Estimates, from a fitted model

# ML-estimated characteristic Debye temperature [K]; ML-estimated temperature of fusion [K]; ML-estimated formation enthalpy [eV/atom]; ML-estimated thermal conductivity κ [W/(cm K)]; ML-estimated atomic volume Ω [Å³]
HfV2Pt4 | 290, 1944, -0.70, 0.0420, 15.20
Ba3Sc9Al27Te8 | 350, 1580, -0.64, 0.118, 22.1
PrRuSb5 | 240, 1367, -0.52, 0.055, 25.4
YPIr | 280, 2148, -1.27, 0.069, 17.75
LaNi2P1.79Ge0.21 | 410, 1766, -1.00, 0.123, 15.62
V2SnO7 | 380, 1357, -2.19, 0.054, 16.28
Ni15Ru2S15 | 380, 1331, -0.48, 0.066, 14.09
Zr2Ni0.56Fe0.44 (space group I4/mcm, No. 140) | 230, 1285, -0.30, 0.071, 18.76